Q: What does ML-r2SCAN+U and HSE06 give for Ca2MnPO6 (space group P21/m)?
A: The electronic contribution to the dielectric constant is 3.8.

Q: What does ML-r2SCAN+rVV10 with HSE06 band edges give for a substitutional Al impurity at the Zn site in Se₄SnZn₂ (space group I-4) (remark: further charges may be stable)?
A: The (−1/0) level relative to the valence band maximum is 1.8 eV.

Task: estimate the ML-DFT-r2SCAN result for Ag₈Al₄Zn (space group C2/m).
Answer: unscreened plasma frequency 6.5 eV

Q: What does ML-r2SCAN+rVV10 with HSE06 band edges give for a substitutional Cl impurity at the S site in Mg₃S₄ (space group P-3m1) (in the growth limit that most favours this defect) (remark: further charges may be stable)?
A: The defect formation energy with EF halfway between the VBM and CBM is 0.7 eV.